According to ML-r2SCAN+rVV10, Sm(NO<sub>3</sub>)<sub>3</sub>·6H<sub>2</sub>O (P-1) has a hole effective mass m<sub>h</sub>* of 34 m₀. According to ML-r2SCAN, a-B<sub>21</sub>Co<sub>57</sub>Hf<sub>22</sub> (remark: a learned potential made the glass) has an energy of formation of -0.19 eV/atom. At the ML-r2SCAN level, La3Mg7Ag2 (R-3m) shows an enthalpy of formation of -0.14 eV/atom. According to ML-r2SCAN with HSE06 band edges, BAs(110) contacted by TiNi (remark: this method failed a lab check) has an electron Schottky barrier of 1.30 eV. According to ML-r2SCAN, a (221)-oriented C3 Ge1 Ti4 surface (Pm-3m) has a work function Φ of 3.70 eV. According to ML-r2SCAN, Mg2AuZn3 (R-3m) has a ħω_p of 6.46 eV. At the ML-r2SCAN+U level, TlNi2IrO6 (R3) shows a rigidity modulus of 60 GPa. At the ML-r2SCAN+rVV10 with HSE06 band edges level, Sb(0001) on a KBr(001) substrate shows an electron Schottky barrier of 3.12 eV. At the ML-r2SCAN level, Cu8 Hf8 Nb2 Zn1 (R-3m) shows an enthalpy of formation of -0.09 eV/atom. According to an ML model of a dielectric-dependent hybrid+SOC, the β-Al<sub>x</sub>In<sub>1−x</sub>GaO<sub>3</sub> (x = 0.75)/β-(Al<sub>x</sub>Ga<sub>1−x</sub>)<sub>2</sub>O<sub>3</sub> (x = 0.625) heterojunction, (001) orientation, at the in-plane lattice constant of β-Al<sub>0.5</sub>Ga<sub>1.5</sub>O<sub>3</sub> (remark: this method failed a lab check) has a conduction-band offset (β-Al<sub>1.25</sub>Ga<sub>0.75</sub>O<sub>3</sub> minus β-Al<sub>0.75</sub>In<sub>0.25</sub>GaO<sub>3</sub>) of 0.71 eV. At the ML-r2SCAN level, melt-quenched amorphous Al<sub>0.31</sub>Hf<sub>0.29</sub>Sr<sub>0.24</sub>Sc<sub>0.16</sub>O<sub>1.525</sub> (remark: a learned potential made the glass) shows a static dielectric constant of 13.8. According to ML-r2SCAN+rVV10, melt-quenched amorphous As<sub>5</sub>S<sub>56</sub>Sb<sub>12</sub>Se<sub>27</sub> (remark: a learned potential made the glass) has a Young's modulus of 13.5 GPa. At the ML-HSE06, on the structure from r2SCAN+rVV10 level, Ge1 Rb1 S3 Y1 (P2<sub>1</sub>/m) shows an electronic dielectric constant of 5.31. According to ML-r2SCAN, wurtz-stannite Ag<sub>2</sub>CdSiS<sub>4</sub> has a static ε<sub>r</sub> of 8.8. According to ML-r2SCAN+rVV10 with HSE06 band edges, SrMoO<sub>4</sub>(112)/cubic ZnS(111)B, fit 2 has a valence-band offset (SrMoO<sub>4</sub> minus ZnS) of -2.70 eV. At the ML-r2SCAN level, Co3Rh8Ga5 (Pm-3m) shows a rigidity modulus of 90 GPa. According to ML-r2SCAN, Cu and Si on each other's sites in HfCu2Si2 (I4/mmm) (charge: 0) has an E<sub>f</sub> (close antisite pair) of 1.34 eV. According to ML-r2SCAN, B4 N1 Na1 O2 Sc4 (P-3m1) has an estimated band gap of 0.00 eV. At the ML model of a dielectric-dependent hybrid+SOC level, KTa0.5Nb0.5O3/SrZr0.5Sn0.5O3 on Ca0.5Pb0.5Zr0.5Ge0.5O3(001) (remark: this method failed a lab check) shows a valence-band offset (KTa<sub>0.5</sub>Nb<sub>0.5</sub>O<sub>3</sub> minus SrZr<sub>0.5</sub>Sn<sub>0.5</sub>O<sub>3</sub>) of 0.57 eV. According to ML-HSE06+SOC, the In<sub>x</sub>Ga<sub>1−x</sub>As (x = 0.375)/InP<sub>1−x</sub>Sb<sub>x</sub> (x = 0.25) heterojunction, (001) orientation, at the in-plane lattice constant of InAs (remark: this method failed a lab check) has a conduction-band offset (InP<sub>0.75</sub>Sb<sub>0.25</sub> minus In<sub>0.375</sub>Ga<sub>0.625</sub>As) of 0.31 eV. At the ML-RPBE level, the (105) surface of Ba3Ca4 (I4/mmm) shows a RPBE E<sub>ad</sub>(OH) of -2.22 eV. According to ML-r2SCAN, Al4 Ca1 O7 (Cmcm) has a B<sub>0</sub> of 116 GPa. At the ML-r2SCAN level, ZrPdRu2Pt (R-3m) shows a ħω_p of 4.52 eV. At the ML-r2SCAN+U level, Bi6 Nb3 O18 Rh1 (P1) shows a hole effective mass m<sub>h</sub>* of 6.4 m₀. According to ML-r2SCAN+rVV10, C6H7Cl2N (P21/c) has an estimated band gap of 3.17 eV. At the ML-r2SCAN level, a (010)-oriented Ru1 Zr1 surface (Cmcm) shows a work function Φ of 3.94 eV. According to ML-r2SCAN with HSE06 band edges, a native Se interstitial in Al1 As1 Be4 Se4 (I-4) (in the growth limit that most favours this defect) (remark: further charges may be stable) has a formation energy with the Fermi level at midgap of 4.16 eV. At the ML model of the study of a defect (r2SCAN, against HSE06's band edges) level, B-site Al in Ag2 B2 Hg1 Se8 Zn3 (P1) (remark: further charges may be stable) shows a defect formation energy (DFE) with E<sub>F</sub> at the center of the band gap, under defect-favoring growth conditions of 0.10 eV. At the ML-RPBE level, a (001)-oriented Eu1 O3 Sn1 surface (I4/mcm) shows a H adsorption energy (RPBE) of -0.41 eV. At the ML-HSE06 level, a (100)-oriented Ba1 Li1 O4 surface (P-1) (from the bulk band edges) shows an E<sub>vac</sub> − E<sub>VBM</sub> of 5.49 eV. According to an ML model of a learned potential, melt-quenched amorphous Si<sub>0.58</sub>Sr<sub>0.42</sub>O<sub>x</sub>N<sub>y</sub> (N/(N+O) = 0.18) has a density of 3.48 g/cm3. At the ML-r2SCAN level, the Ni(Hg) alloy at 550 K shows a ΔG<sub>seg</sub> (bulk → GB) of -0.81 eV.